Estimates from a network trained on simulations for real and hypothetical materials (not first-principles results).

monoclinic Mg12Ir18W5 (C2/m); ML-r2SCAN; cohesive energy: 5.8 eV/atom
CaTiO3(001) (orthorhombic perovskite structure)–Ni(111) interface; ML-r²SCAN+rVV10 (remark: this method failed a lab check); Young–Dupré contact angle: 117 deg
tetragonal Ti11Ta4 (P42/mnm), (110)-oriented surface; ML-r2SCAN; average surface stress (fxx + fyy)/2 (positive in tension): 1.5 N/m
cubic K3NbS4 (I-43m); ML-r2SCAN; r2SCAN-calculated gap in the absence of spin-orbit effects: 2.6 eV